Estimated by a model fitted to DFT

ML-predicted r2SCAN meta-GGA predicts that K migration by the interstitial mechanism in CaF2 in Fm-3m (fluorite-type, charge +1) has a migration barrier of 2.03 eV.
ML-estimated r2SCAN meta-GGA predicts that migration of the N_O–V_O pair in hexagonal ZnO (zinc(II) oxide) in P63mc, #186 (wurtzite, 1- charge state) has a migration barrier of 2.64 eV.
estimated r2SCAN meta-GGA gives Li diffusing interstitially in cubic ZnS (zinc(II) sulfide) in F-43m, #216 (zinc-blende, 1+ charge state) a migration barrier of 0.57 eV.
ML-estimated r2SCAN meta-GGA predicts that migration of the Y_Zn–V_Zn pair in cubic ZnSe (zinc(II) selenide) in F-43m, #216 (zinc-blende, 1- charge state) has a migration barrier of 1.58 eV.
surrogate HSE06 hybrid DFT predicts that Ti diffusing interstitially in hexagonal BeO (beryllia) in P63mc, #186 (wurtzite, 2+ charge state) has a migration barrier of 1.35 eV.
ML-estimated r2SCAN meta-GGA gives migration of the Cu_Cd–V_Cd pair in cubic CdTe (cadmium telluride) in F-43m, #216 (zinc-blende, 1- charge state) a migration barrier of 1.41 eV.
estimated HSE06 hybrid DFT predicts that Zn diffusing interstitially in hexagonal Si3N4 (silicon nitride) in P63/m, #176 (β-phase, 2+ charge state) has a migration barrier of 0.09 eV.
ML-HSE06 hybrid DFT gives Ga migration by the interstitial mechanism in C in Fd-3m (diamond-cubic, charge +3) a migration barrier of 2.26 eV.
surrogate HSE06 hybrid DFT predicts that Cr diffusing interstitially in cubic SiC (silicon carbide) in F-43m, #216 (3C, neutral charge state) has a migration barrier of 3.39 eV.
ML-predicted r2SCAN meta-GGA predicts that Y diffusing interstitially in trigonal SiO2 (silicon dioxide) in P3221, #154 (α-quartz, 3+ charge state) has a migration barrier of 0.56 eV.
surrogate HSE06 hybrid DFT gives Hf diffusing interstitially in cubic Ge (germanium) in Fd-3m, #227 (diamond-cubic, neutral charge state) a migration barrier of 1.8 eV.
ML-estimated r2SCAN meta-GGA predicts that Mn diffusing interstitially in rhombohedral YOF (yttrium oxyfluoride) in R-3m, #166 (rhombohedral, neutral charge state) has a migration barrier of 2.03 eV.
ML-predicted r2SCAN meta-GGA gives Na migration by the vacancy mechanism in Al2O3 in R-3c (corundum, on Al's site, paired with a vacancy of Al, charge -5) a migration barrier of 2.44 eV.
surrogate r2SCAN meta-GGA gives migration of the C_O–V_O pair in tetragonal ZrSiO4 (zirconium orthosilicate) in I41/amd, #141 (zircon-type, 2+ charge state) a migration barrier of 2.23 eV.
ML-HSE06 hybrid DFT gives W diffusing interstitially in cubic In2O3 (indium sesquioxide) in Ia-3, #206 (bixbyite, 2+ charge state) a migration barrier of 1.8 eV.
ML-predicted r2SCAN meta-GGA predicts that N migration by the interstitial mechanism in Cu2O in Pn-3m (cuprite, charge +3) has a migration barrier of 1.04 eV.